Output of a DFT surrogate for real and hypothetical materials (not simulated directly):

When In6Pd5Cu [Immm] is calculated with ML-r²SCAN, the daylight transmission at 10 nm thickness is 29.7 %.
When ZrTiMn2Ni2 [Cmcm] is calculated with ML-r²SCAN, the daylight transmission at 10 nm thickness is 19.7 %.
When BaNiPdSi [P-6m2, no. 187] is calculated with ML-r²SCAN, the daylight transmission at 10 nm thickness is 40.3 %.
We ran ML-r²SCAN on YRu2Zn20 [Fd-3m] and found that its daylight transmission at 10 nm thickness is 17.6 %.